{"formula": "aluminum containing dissolved rhenium at 800 kelvin", "xc": "ML-r²SCAN", "Gibbs energy of GB segregation [eV]": -0.29}
{"formula": "nickel containing dissolved selenium at 800 kelvin", "xc": "ML-r²SCAN", "Gibbs energy of GB segregation [eV]": -0.88}
{"formula": "Mg in Ag at 500 K", "xc": "ML-r²SCAN", "Gibbs energy of GB segregation [eV]": -0.14}
{"formula": "iridium containing dissolved lead at 400 kelvin", "xc": "ML-r²SCAN", "Gibbs energy of GB segregation [eV]": -1.32}
{"formula": "iridium containing dissolved titanium at 500 kelvin", "xc": "ML-r²SCAN", "Gibbs energy of GB segregation [eV]": -0.22}
{"formula": "iridium containing dissolved phosphorus at 450 kelvin", "xc": "ML-r²SCAN", "Gibbs energy of GB segregation [eV]": -1.80}
{"formula": "O in Ag at 400 K", "xc": "ML-r²SCAN", "Gibbs energy of GB segregation [eV]": -0.42}
{"formula": "nickel containing dissolved antimony at 450 kelvin", "xc": "ML-r²SCAN", "Gibbs energy of GB segregation [eV]": -0.76}